ML-r2SCAN+rVV10 predicts that CdAl2Ti2S [P63mc] has a bulk modulus of 99 GPa.
ML-r2SCAN gives MgTeO₄ [Pbcn, No. 60] (T/K = 300) a lattice contribution to thermal conductivity in the isotopically pure limit of 8.3 W/(m·K).